Estimates, from a fitted model

Columns: ML-estimated resistivity [μΩ·cm]; ML-estimated heat conductivity [W/(m K)]; ML-estimated volume per atom [Å³]
CeSiPd3: 88 7.0 17.64
Ni3KN: 56 16.7 14.98
YTeNi2Al2: 60 14.9 18.19
LuFe3B2: 97 14.5 11.27
LaPd2O4: 160 4.36 12.92
EuNi2Sb4: 112 8.1 22.6
Nd3.2Ca1.8Ge4: 91 6.3 25.4
TbRu4As12: 580 3.26 17.95
Hf5N3: 70 20.1 14.26
YRu2Pd20: 25.9 29.7 15.05
BPd: 25.3 39.5 10.32
TiNbSe3: 276 2.22 19.79
Ti0.97Sn0.03Te2 [No. 205]: 204 4.03 26.6
Mo2Al2C: 89 13.4 13.43
Ho2B5: 34.1 33.2 11.83
Lu1.9K0.1Ir3Si5: 186 5.8 16.13